melt-quenched amorphous Ge₅₄Si₁₅S₃₁ by ML-r2SCAN with HSE06's shift (remark: a learned potential made the glass; this method failed a lab check) -> estimated Tauc bandgap Eg 0.80 eV
melt-quenched amorphous 73.1SiO₂·19.4CaO·7.5B₂O₃ by ML-r2SCAN with HSE06's shift (remark: a learned potential made the glass; this method failed a lab check) -> estimated Tauc bandgap Eg 6.97 eV
melt-quenched amorphous 66.7CaO·29.3Bi₂O₃·4Ta₂O₅ by ML-r2SCAN with HSE06's shift (remark: a learned potential made the glass; this method failed a lab check) -> estimated Tauc bandgap Eg 3.33 eV
amorphous Hf41Si31Ti28 oxide by ML-r2SCAN with HSE06's shift (remark: a learned potential made the glass; this method failed a lab check) -> estimated Tauc bandgap Eg 4.41 eV
melt-quenched amorphous La₃₆As₃₇Se₂₇ by ML-r2SCAN with HSE06's shift (remark: a learned potential made the glass; this method failed a lab check) -> estimated Tauc bandgap Eg 1.84 eV
melt-quenched amorphous Ge₃₀Se₄₄S₂₆ by ML-r2SCAN with HSE06's shift (remark: a learned potential made the glass; this method failed a lab check) -> estimated Tauc bandgap Eg 1.84 eV
melt-quenched amorphous 40.8La₂O₃·40TiO₂·19.2Nb₂O₅ by ML-r2SCAN with HSE06's shift (remark: a learned potential made the glass; this method failed a lab check) -> estimated Tauc bandgap Eg 4.58 eV
amorphous Ti83La17 oxide by ML-r2SCAN with HSE06's shift (remark: a learned potential made the glass; this method failed a lab check) -> estimated Tauc bandgap Eg 4.13 eV
melt-quenched amorphous Hf₀.₉Sc₀.₁O₁.₇₅₂N₀.₁₃₂ by ML-r2SCAN with HSE06's shift (remark: a learned potential made the glass; this method failed a lab check) -> estimated Tauc bandgap Eg 4.51 eV
melt-quenched amorphous (Ta₂O₅)₀.₇₇(TeO₂)₀.₁₄₂(HfO₂)₀.₀₈₈ by ML-r2SCAN with HSE06's shift (remark: a learned potential made the glass; this method failed a lab check) -> estimated Tauc bandgap Eg 4.53 eV
melt-quenched amorphous Hf₀.₆₅Al₀.₃₅O₁.₁₁₁N₀.₄₇₆ by ML-r2SCAN with HSE06's shift (remark: a learned potential made the glass; this method failed a lab check) -> estimated Tauc bandgap Eg 3.88 eV
amorphous Hf54Sc24Y22 oxide by ML-r2SCAN with HSE06's shift (remark: a learned potential made the glass; this method failed a lab check) -> estimated Tauc bandgap Eg 5.48 eV